Every entry in this file is a machine-learned estimate of what the listed functional would return, not a calculated or measured result. Some random noise has been added.

As for NiAl(110) on Al-ended Ti2AlC(0001) (211 MAX structure) with 0.44 ML of N where the two meet (remark: this method has passed no lab check, and failed one on pairs that react), the work of separation with ML-r2SCAN+rVV10 comes out at about 2.30 J/m².
The ML-r2SCAN data give the relaxed work of adhesion for the interface between Au(001) and rock salt-type NaF(001) containing O impurities at 1.2e15 cm⁻² (remark: not checked against measurements) as 0.0 J/m2.
This section concerns La(001) deposited over 4.5 atoms/nm² of Mg on A-type sesquioxide-type La2O3(0001) (remark: this method failed a lab check: a work of adhesion's change between two substrates), whose relaxed adhesion energy (work per area to split the interface, minimized over which surface keeps the impurity) in ML-r2SCAN+rVV10 is 1.1 J/m2.
Checked the ML-r2SCAN relaxed adhesion energy (work per area to split the interface, minimized over which surface keeps the impurity) for the interface between W(110) and LaScO3(100) (orthorhombic perovskite structure) containing C at an areal density of 12.0 nm^-2 (remark: not checked against measurements) and got 0.73 J/m2.
The work of separation after relaxation obtained with ML-r2SCAN for Ru(0001) on rock salt-type SrO(001) with 8.7e14 N atoms per square centimetre trapped beneath the film (remark: not checked against measurements) is about 0.8 J/m².
According to ML-r2SCAN+rVV10, the interfacial work of separation for an overlayer of Sn(100) on YF3(001) (β-YF3 structure) with Cl at 5.7 atoms per nm² at the buried interface (remark: this method failed a lab check: a work of adhesion's change between two substrates) equals about 0.4 J/m².
The ML-r2SCAN result for the work of adhesion (energy per area to part the interface into relaxed surfaces, leaving the impurity where the energy is lower) of an interface holding Si impurities at 1.0e15 cm⁻² between Pb(001) and Ti2N(111) (anti-rutile structure) (remark: not checked against measurements) is 0.5 J/m2.
Using ML-r2SCAN, we find that the work of separation (relaxed, with the impurity staying on whichever surface gives the lower energy) for corundum-type Ga2O3(11-20) covered first with B at a dose of 1.3e15 cm^-2 and then with Ir(001) (remark: not checked against measurements) is 1.9 J/m2.
System: Pt(001) in contact with Pd-ended PdCoO2(0001) (delafossite structure) across an interface containing 6.1e14 atoms/cm² of N (remark: this method has passed no lab check, and failed one on pairs that react); functional: ML-r2SCAN+rVV10; relaxed interfacial work of separation: 3.2 J/m2.
For reference, the ML-r2SCAN+rVV10 relaxed separation work for the Al3Sc(111)/B-ended aluminium diboride-type HfB2(0001) junction incorporating Cr at 0.38 monolayer coverage (remark: this method has passed no lab check, and failed one on pairs that react) is 4.2 J/m2.
The ML-r2SCAN number for the work of separation after relaxation of the NiAl(110)/MoSi2(001) (molybdenum disilicide structure) stack with Si at a coverage of 0.70 ML between the layers (remark: not checked against measurements) is 1.8 J/m2.
Evaluating the relaxed adhesion energy (work per area to split the interface, minimized over which surface keeps the impurity) for Bi(0001) bonded to niobium monoxide-type NbO(110) with 13.5 atoms/nm² of Cl in between (remark: not checked against measurements) with ML-r2SCAN gives 0.8 J/m².
Result for Cu(111) on Ta-ended TaN(0001) (tungsten carbide structure) with O at a dose of 9.6e14 cm^-2 between them (remark: this method has passed no lab check, and failed one on pairs that react), ML-r2SCAN+rVV10 level, relaxed work of adhesion: 1.2 J/m².
The ML-r2SCAN+rVV10 prediction for the interfacial work of separation (both surfaces relaxed, impurity retained by the one that binds it more strongly) of an interface holding N impurities at 1.0e15 cm⁻² between Co(0001) and Ti-ended Mn5Si3-type Ti5Si3(0001) (remark: this method has passed no lab check, and failed one on pairs that react) is about 2.4 J/m2.
Density functional theory with ML-r2SCAN puts the relaxed work of separation for Sn(100) on zircon-type ZrSiO4(101) with F at a dose of 5.7e14 cm^-2 between them (remark: not checked against measurements) at about 1.4 J/m².
When a film of K(110) on TaN(110) (rock salt structure) with 9.0 O atoms per square nanometre at the interface (remark: not checked against measurements) is treated with ML-r2SCAN, the relaxed adhesion energy (work per area to split the interface, minimized over which surface keeps the impurity) is about 1.3 J/m².
